ML-r2SCAN+U gives hexagonal MnCo3O8 (space group No. 186) a heat of formation of -1.1 eV per atom.
ML-r2SCAN+rVV10 with HSE06 band edges predicts that SnO(001) (P4/nmm) with a CaHI(001) (P4/nmm) overlayer, lattice match 2 has a hole barrier from CaHI into SnO of -2.4 eV.
ML-r2SCAN+rVV10 with HSE06 band edges gives Ca2SnO4(010) (Pbam) with a Nb2O5(100) (C2/c) overlayer a hole barrier from Nb2O5 into Ca2SnO4 of 0.0 eV.
ML-r2SCAN+rVV10 predicts that trigonal Ga3InS5 (space group No. 156) has a bulk modulus B of 35 GPa.
ML-r2SCAN+rVV10 with HSE06 band edges predicts that CuFeO2(01-12) (R-3m) with a MgSe(100) (Fm-3m) overlayer has a hole barrier from MgSe into CuFeO2 of 0.0 eV.
ML-r2SCAN+rVV10 predicts that the Sr2Ge(100) (Pnma)/GaGeTe(0001) (R-3m) interface (remark: this method failed a lab check) has a work of separation of 0.5 J/m2.
ML-HSE06 hybrid DFT predicts that K2LiAlAs2 (space group Ibam) has a high-frequency dielectric constant of 5.8.
ML-r2SCAN meta-GGA gives NiPtSi (space group Pnma) a Drude plasma frequency of 4.1 eV.
an ML model of the study of adsorption in HSE06+D4 (starting from r2SCAN's structures) predicts that a (11-23)-oriented surface of hexagonal Al9Ir2Ca (space group No. 191) has an adsorption energy E_ads of CO calculated using HSE06 with the D4 dispersion correction of -1.5 eV.
ML-r2SCAN+rVV10 with HSE06 band edges predicts that single-layer ZrSe2 contacted by As(0001) (remark: this method failed a lab check) has a ΦBn of 0.2 eV.
an ML model of the study of a defect (r2SCAN, against HSE06's band edges) predicts that an Ir_{i} center in monoclinic Y3GaO6 (space group No. 8) (remark: further charges may be stable) has an E_form (mid-gap Fermi level, growth conditions favoring the defect) of 4.3 eV.
ML-r2SCAN meta-GGA predicts that a dilute Rh impurity in body-centered cubic tungsten has a solution energy relative to the elemental solute of 1.0 eV.
ML-HSE06 hybrid DFT predicts that a Br_{Se} center in trigonal WSeS (tungsten sulfoselenide) (space group No. 164) (remark: further charges may be stable) has a (0/+) charge transition level above the VBM of 1.1 eV.
ML-r2SCAN+rVV10 predicts that the Ti2PS2 homobilayer (remark: this method failed a lab check) has a work of separation of 0.37 J/m2.
ML-r2SCAN meta-GGA predicts that an amorphous SiO2/HfO2 gate stack with 3.6×10¹⁴ cations/cm² in its NbO_x dipole layer (remark: a learned potential made the glass; this method failed a lab check; the HfO2 is largely crystalline) has a shift in threshold voltage of -0.24 V.
an ML model of a dielectric-dependent hybrid + SOC gives LaScO3/PbTiO3 on BiScO3(001) (remark: this method failed a lab check) a hole barrier from LaScO3 into PbTiO3 of -1.1 eV.